{"formula": "LiBiSeS", "sg": "R3m, No. 160", "xc": "ML-r²SCAN+rVV10", "hole mass [m_e]": 0.77}
{"formula": "LiCoP3O9", "sg": "P2_12_12_1, No. 19", "xc": "ML-r²SCAN+U", "hole mass [m_e]": 19.9}
{"formula": "BaCo2(PO4)2", "sg": "P2_1/c, No. 14", "xc": "ML-r²SCAN+U", "hole mass [m_e]": 21.4}
{"formula": "Ca6Sc2BP5O23", "sg": "I-4c2, No. 120", "xc": "ML-r2SCAN", "hole mass [m_e]": 11.2}
{"formula": "Cs2Mo3O8(TeO3)2", "sg": "P-1", "xc": "ML-r2SCAN", "hole mass [m_e]": 7.2}
{"formula": "TlEuMo2O8", "sg": "P-3m1, No. 164", "xc": "ML-r2SCAN", "hole mass [m_e]": 6.3}
{"formula": "Be(NO3)F", "sg": "Pna2_1, No. 33", "xc": "ML-r²SCAN+rVV10", "hole mass [m_e]": 12.0}
{"formula": "Na4ThMo4O16", "sg": "I4_1/a, No. 88", "xc": "ML-r2SCAN", "hole mass [m_e]": 14.0}
{"formula": "Si16H18RuS2", "sg": "P-1", "xc": "ML-r²SCAN+rVV10", "hole mass [m_e]": 3.9}
{"formula": "GeCl2", "sg": "C2/m, No. 12", "xc": "ML-r²SCAN+U+rVV10", "hole mass [m_e]": 1.29}
{"formula": "Cs2BeSe2", "sg": "Cmmm, No. 65", "xc": "ML-r²SCAN+rVV10", "hole mass [m_e]": 1.36}
{"formula": "MgCd2Te2S", "sg": "Imm2, No. 44", "xc": "ML-r²SCAN+rVV10", "hole mass [m_e]": 0.65}
{"formula": "NaSbTe2", "sg": "P-62c, No. 190", "xc": "ML-r²SCAN+rVV10", "hole mass [m_e]": 0.67}
{"formula": "AuGaSe2", "sg": "Cc, No. 9", "xc": "ML-r²SCAN+rVV10", "hole mass [m_e]": 0.52}
{"formula": "Fr4Ga4Cu2As4O5", "sg": "P2/m", "xc": "an ML model of a calculation of effective masses (r²SCAN on HSE06's structure, without spin-orbit coupling)", "mean hole mass [mₑ]": 0.74}
{"formula": "Mn3Zn3Te2IrO18", "sg": "R-3, No. 148", "xc": "ML-r²SCAN+U", "hole mass [m_e]": 4.9}